compound & method & remark & elastic modulus (E) [GPa] \\
\hline
melt-quenched amorphous Ge$_{13}$Sb$_{40}$Zr$_{47}$ & ML-r2SCAN+rVV10 & a learned potential made the glass & 76 \\
amorphous Al48N49O3 at 2.690 g/cm³ & ML-r2SCAN+rVV10 & a learned potential made the glass & 279 \\
melt-quenched amorphous Ga$_{0.55}$Si$_{0.21}$Zn$_{0.14}$Al$_{0.1}$O$_{1.535}$ & ML-r2SCAN+rVV10 & a learned potential made the glass & 97 \\
melt-quenched amorphous Te$_{0.82}$W$_{0.18}$O$_{2.18}$ & ML-r2SCAN+rVV10 & a learned potential made the glass & 47.4 \\
amorphous Si46Sr36Mg18 oxide & ML-r2SCAN+rVV10 & a learned potential made the glass & 71 \\
melt-quenched amorphous B$_{22}$C$_{34}$N$_{25}$Zr$_{19}$ (2.620 g/cc) & ML-r2SCAN+rVV10 & a learned potential made the glass & 253 \\
melt-quenched amorphous C$_{29}$H$_{43}$N$_{14}$Nb$_{14}$ (1.889 g/cc) & ML-r2SCAN+rVV10 & a learned potential made the glass & 98 \\
a-Co$_{40}$Fe$_{23}$Nb$_{18}$Ta$_{19}$ & ML-DFT-r2SCAN & a learned potential made the glass; the modulus is about 15% above a fully relaxed glass's & 150 \\
melt-quenched amorphous Ga$_{0.46}$Sn$_{0.28}$In$_{0.26}$O$_{1.64}$ & ML-r2SCAN+rVV10 & a learned potential made the glass & 120 \\
amorphous Te12Ge8Se80 & ML-r2SCAN+rVV10 & a learned potential made the glass & 13.3 \\
amorphous Ti68Y27Sr5 oxide & ML-r2SCAN+rVV10 & a learned potential made the glass & 117 \\
glassy hafnium germanium aluminum titanium oxide (Ge/(Hf+Ge+Al+Ti) = 0.42, Al/(Hf+Ge+Al+Ti) = 0.09, Ti/(Hf+Ge+Al+Ti) = 0.04) & ML-r2SCAN+rVV10 & a learned potential made the glass & 105 \\